Values estimated by a neural network for known or invented materials.

Q: What does ML-r2SCAN give for Al3Ca4Pd12Ru2 (Fd-3m)?
A: The elastic constant (C12) is 96 GPa.

Q: What does ML-r2SCAN+rVV10 give for C5H10N2O2 (P21/c)?
A: The elastic constant (C12) is 12 GPa.

Q: What does ML-r2SCAN give for PdSrTi (P4/nmm)?
A: The elastic constant (C12) is 38 GPa.

Task: estimate the ML-r2SCAN+rVV10 result for O6Rh2SnZn (P2/c).
Answer: elastic constant (C12) 150 GPa

Task: estimate the ML-r2SCAN result for MgHf4Zn3 (P4/mmm).
Answer: elastic constant (C12) 77 GPa

Task: estimate the ML-r2SCAN+rVV10 result for CaSc2O4 (C2/m).
Answer: elastic constant (C12) 89 GPa

Q: What does ML-r2SCAN give for AgAu3In (P2_1/m)?
A: The elastic constant (C12) is 107 GPa.

Task: estimate the ML-r2SCAN+U result for La15O28 (P1).
Answer: elastic constant (C12) 85 GPa